Calculated results with some random noise added

Q: What does approximate HSE06 give for Be on Ga's site next to Be on Ga's site in beta-Ga2O3 (space group C2/m)?
A: The complex binding energy for (Be$_{\mathrm{Ga}}$–Be$_{\mathrm{Ga}}$)[-] from Be$_{\mathrm{Ga}}$[-] + Be$_{\mathrm{Ga}}$[0] (positive if bound) is 0.48 eV.

Q: What does approximate HSE06 give for a C-for-O substitution neighboring a C-for-O substitution (C$_{\mathrm{O}}$–C$_{\mathrm{O}}$) in baddeleyite (zirconia) (remark: C_O–C_O(+6) may not be converged; a level of C_O–C_O may be missing)?
A: The (6+/4+) level relative to the valence band maximum is 2.16 eV.

Task: estimate the approximate HSE06 result for a nitrogen–aluminum divacancy (v$_{\mathrm{N}}$–v$_{\mathrm{Al}}$) in wurtzite aluminum nitride (space group No. 186).
Answer: (+/0) level relative to the valence band maximum 1.8 eV

Task: estimate the approximate HSE06 result for an O vacancy defect neighboring a Sn-for-Hf substitution (v$_{\mathrm{O}}$–Sn$_{\mathrm{Hf}}$) in m-hafnium oxide.
Answer: complex binding energy for (Sn$_{\mathrm{Hf}}$–v$_{\mathrm{O}}$)[0] from Sn$_{\mathrm{Hf}}$[0] + v$_{\mathrm{O}}$[0] (positive if bound) 1.96 eV

Task: estimate the approximate HSE06 result for Ga on As's site in zinc-blende GaAs (space group F-43m).
Answer: (+/0) level relative to the valence band maximum 0.46 eV

Task: estimate the approximate r2SCAN result for the S–vacancy pair moving on the N sublattice in wurtzite gallium nitride (doubly positive) (remark: The guest and the vacancy have formal charges of one sign, so they may repel, and be kept together only by the definition).
Answer: migration energy in the (0 0 1) plane 4.26 eV

Q: What does approximate r2SCAN give for migration of the Sn interstitial in 3C-silicon carbide (doubly positive) (remark: The final single points moved r2SCAN's barrier by +0.29 eV, so it depends on the k-points, or on which electronic state a run finds; In r2SCAN another form that isn't compact lies up to 0.3 eV below the one that the barrier counts from; At the lowest form or the saddle a carrier is only weakly bound, and spreads over much of the supercell; At the highest saddle the closed shell isn't the lowest electronic state)?
A: The 3D migration barrier is 4.16 eV.

Q: What does approximate HSE06 give for an O vacancy defect neighboring a C-for-O substitution (v$_{\mathrm{O}}$–C$_{\mathrm{O}}$) in monoclinic HZO (space group No. 7) (an ordered alloy)?
A: The (2+/0) level relative to the valence band maximum is 2.38 eV.

Q: What does approximate HSE06 give for a S-for-O substitution neighboring a P-for-Si substitution (S$_{\mathrm{O}}$–P$_{\mathrm{Si}}$) in α-quartz silica?
A: The complex binding energy for (P$_{\mathrm{Si}}$–S$_{\mathrm{O}}$)[-] from P$_{\mathrm{Si}}$[-] + S$_{\mathrm{O}}$[0] (positive if bound) is 0.55 eV.

Q: What does approximate r2SCAN give for migration of the P interstitial in fluorite-type calcium fluoride (net charge +5) (remark: 7 of the search's elastic bands or relaxations gave no result, which could hide a lower path; In r2SCAN a form with the displaced host atom further from the guest, or the host further rearranged, lies up to 0.1 eV below the lowest compact form; In r2SCAN the search met a form with two or more host atoms on other elements' sites, 2.6 eV under the path's top)?
A: The 3D migration barrier is 2.88 eV.

Q: What does approximate HSE06 give for a La-for-Al substitution neighboring a La-for-Al substitution (La$_{\mathrm{Al}}$–La$_{\mathrm{Al}}$) in sapphire (alumina)?
A: The (2+/+) level relative to the valence band maximum is 0.77 eV.

Q: What does approximate HSE06 give for C on Si's site next to Ga on Si's site in zinc-blende SiGe (space group F-43m) (an ordered alloy) (remark: C_Si–Ga_Si(-1) can rearrange into a lower defect; C_Si(0) can rearrange into a lower defect)?
A: The complex binding energy for (C$_{\mathrm{Si}}$–Ga$_{\mathrm{Si}}$)[-] from C$_{\mathrm{Si}}$[0] + Ga$_{\mathrm{Si}}$[-] (positive if bound) is -0.1 eV.